Estimates from a network trained on simulations for materials that may not exist (not first-principles results)

* GaVTeO5 in P-1: ML-r²SCAN+rVV10 bulk modulus 65 GPa
* cubic Cr₄AlNiS₈ in F-43m: ML-r²SCAN formation energy -1.0 eV/atom
* Cd₀.₇₅Mg₀.₂₅S₀.₃₁₂₅Se₀.₆₂₅Te₀.₀₆₂₅/In₀.₅₆₂₅Al₀.₃₇₅Ga₀.₀₆₂₅As heterojunction (substrate: GaSb(001)): ML-HSE06 + spin-orbit coupling (remark: this method failed a lab check) electron barrier from the first layer into the second 0.0 eV
* SrAsF7 in P-1, at 300 K: ML-r²SCAN isotopically pure lattice thermal conductivity 0.9 W/(m K)
* W(100) (Im-3m) contact on cubic BP(111)B: ML-r²SCAN+rVV10 with HSE06 band edges (remark: this method failed a lab check) electron barrier 1.0 eV
* trigonal Te(10-10)/tetragonal Th₂N₂Te(101) heterojunction, fit 2: ML-r²SCAN+rVV10 with HSE06 band edges valence offset (film less substrate) -0.1 eV
* tetragonal TlSeCl in P4/nmm: ML-HSE predicted band gap 1.6 eV
* ZnO(0001) contacted by Er₅Ga₃: ML-r²SCAN interface energy -5.9 J/m²
* cubic Cr₁₂Al₃NaB₂₄ in Pm-3m: ML-GGA-PBEsol formation energy -0.3 eV/atom
* tetragonal IrNaSb in P4/nmm: ML-r²SCAN shear modulus 26 GPa
* Zn(0001) deposited on calcite-structured CaCO₃(10−14): ML-r²SCAN+rVV10 with HSE06 band edges electron barrier 3.5 eV
* monoclinic ErB₃O₆ in C2/c, (001) facet: ML-r²SCAN surface energy 0.6 J/m2
* CaVRu2 in P4/mmm: ML-r²SCAN formation energy -0.1 eV/atom
* tetragonal LiNaO in P4/nmm, neutral Na monovacancy (V_Na), Na-rich regime: ML-r²SCAN formation energy 3.0 eV
* Mg3Fe8Ir in R3m: ML-r²SCAN formation energy 0.1 eV/atom
* Sr2Ca6IrAg in Fm-3m: ML-r²SCAN shear modulus 13 GPa